Surrogate-model predictions

IrSi(101) grown on CaTa₄O₁₁(101̄2) by estimated r2SCAN+rVV10 (remark: this method failed a lab check: work of separation) → work of separation 1.79 J/m²